Neural-network predictions for real and hypothetical materials (not calculations)

We ran ML-DFT-HSE06 on a (01-1) slab of CuF₆Fr₃ [No. 2] (from the bulk band edges) and found that its ionization potential is 7.16 eV.
We ran ML-DFT-HSE06 on a (10-2) slab of LaP₇ [No. 14] (from the bulk band edges) and found that its ionization potential is 5.36 eV.
We ran ML-DFT-HSE06 on a (10-10) slab of SiO₂ (silicon(IV) oxide) [No. 154] (from the bulk band edges) and found that its ionization potential is 10.19 eV.
When the (001) surface of FeSiO(AsO4) [P21/c] (from the bulk band edges) is calculated with ML-r²SCAN+U, the ionization potential is 6.81 eV.
We ran ML-DFT-HSE06 on a (001) slab of Ba₂CuO₈V₂ [No. 12] (from the bulk band edges) and found that its ionization potential is 6.93 eV.
We ran ML-DFT-r2SCAN on a (110) slab of SmNbO₄ (samarium orthoniobate) [No. 15] (from the bulk band edges) (remark: 4f levels left out) and found that its ionization potential is 5.48 eV.
We ran ML-DFT-HSE06 on a (010) slab of NaO₄ScTi [No. 26] (from the bulk band edges) and found that its ionization potential is 7.79 eV.
We ran ML-r²SCAN+U on a (110) slab of H₂MgMo₂NaO₁₂P₃ [No. 15] (from the bulk band edges) and found that its ionization potential is 5.46 eV.
We ran ML-DFT-HSE06 on the (02-21) surface of CoI2 [P-3m1] (from the bulk band edges) and found that its ionization potential is 6.83 eV.
We ran ML-DFT-r2SCAN on a (101) slab of AsGe₂Mg₂P₃ [No. 5] (from the bulk band edges) and found that its ionization potential is 5.33 eV.
We ran ML-DFT-r2SCAN on a (100) slab of Ga₂Ni₂O₅ [No. 11] (from the bulk band edges) and found that its ionization potential is 5.80 eV.
We ran ML-DFT-HSE06 on a (110) slab of Cl₆Cs₂Ta [No. 225] (from the bulk band edges) and found that its ionization potential is 5.01 eV.
When the (101) surface of Ca3AtHI4 [Pnma] (from the bulk band edges) is calculated with ML-DFT-HSE06, the ionization potential is 6.73 eV.
We ran ML-DFT-HSE06 on the (121) surface of V4Co3NiSnO17 [P42/m] (from the bulk band edges) and found that its ionization potential is 7.77 eV.
When the (111) surface of SrWO4 [P4/nbm] (from the bulk band edges) is calculated with ML-DFT-HSE06, the ionization potential is 8.10 eV.
When a (101) slab of B₂Bi₉Li₃Nb₃O₃₀Y₃ [No. 2] (from the bulk band edges) is calculated with ML-DFT-r2SCAN, the ionization potential is 5.92 eV.
We ran ML-r²SCAN+rVV10 on a (110) slab of CoSbZr [No. 216] (from the bulk band edges) and found that its ionization potential is 4.41 eV.
When the (010) surface of Bi2B7SbO15 [P-1] (from the bulk band edges) is calculated with ML-DFT-HSE06, the ionization potential is 7.00 eV.
When the (211) surface of LaYb2HoO6 [Ibam] (from the bulk band edges) is calculated with ML-DFT-r2SCAN (remark: 4f levels left out), the ionization potential is 4.86 eV.
When a (01-12) slab of Cs₃O₈P₂Sc [No. 164] (from the bulk band edges) is calculated with ML-DFT-r2SCAN, the ionization potential is 5.52 eV.
We ran ML-DFT-r2SCAN on a (10-14) slab of MgGeO₃ (magnesium metagermanate) [No. 148] (from the bulk band edges) and found that its ionization potential is 8.35 eV.
When a (011) slab of As₄FrK₃Si₂ [No. 1] (from the bulk band edges) is calculated with ML-r²SCAN+rVV10, the ionization potential is 2.71 eV.
When a (001) slab of In₂TiO₅ (indium titanate) [No. 62] (from the bulk band edges) is calculated with ML-DFT-HSE06, the ionization potential is 8.41 eV.
When a (01-12) slab of AsF₆Ga [No. 148] (from the bulk band edges) is calculated with ML-DFT-r2SCAN, the ionization potential is 7.80 eV.